Estimates, from a fitted model

fwiw the ML-estimated photoelectric work function of Ce₂Si is 2.35 eV